# Learned estimates of DFT results for possibly hypothetical materials

ML-r²SCAN+rVV10 predicts that monolayer InSe on Cd(10-10) has an ideal work of separation (unrelaxed) of 0.34 J m⁻².
ML-r²SCAN+rVV10 predicts that HfN(100)/monolayer arsenene has an ideal work of separation (unrelaxed) of 1.71 J m⁻².
ML-r²SCAN+rVV10 gives IrTe2/monolayer MoSi2N4 an ideal work of separation (unrelaxed) of 0.29 J m⁻².
ML-r²SCAN+rVV10 gives monolayer ZrS2 on Mo(110) an ideal work of separation (unrelaxed) of 2.50 J m⁻².
ML-r²SCAN+rVV10 gives AuIn2(111)/monolayer ZrNCl an ideal work of separation (unrelaxed) of 0.29 J m⁻².
ML-r²SCAN+rVV10 predicts that TaN(100)/monolayer BiOCl has an ideal work of separation (unrelaxed) of 1.20 J m⁻².
ML-r²SCAN+rVV10 gives monolayer ZrS3 on Au(100) an ideal work of separation (unrelaxed) of 0.63 J m⁻².
ML-r²SCAN+rVV10 gives NbS2/monolayer MoS2 an ideal work of separation (unrelaxed) of 0.32 J m⁻².
ML-r²SCAN+rVV10 gives monolayer MoSe2 on 1T-TaS2 an ideal work of separation (unrelaxed) of 0.34 J m⁻².
ML-r²SCAN+rVV10 gives monolayer BiOCl on Rh(111) an ideal work of separation (unrelaxed) of 0.57 J m⁻².
ML-r²SCAN+rVV10 predicts that Bi(0001)/monolayer Bi2Te3 has an ideal work of separation (unrelaxed) of 0.34 J m⁻².
ML-r²SCAN+rVV10 gives RhTe2/monolayer MoSSe (Se side down) an ideal work of separation (unrelaxed) of 0.32 J m⁻².